Values estimated by a neural network

With ML-r2SCAN, we obtain for crystalline Nb$_{3}$Ta on amorphous zirconia, interfacial oxygen 4.5 nm⁻² (remark: a learned potential made the glass) a W$_{sep}$ (unrelaxed) of 3.20 J m-2.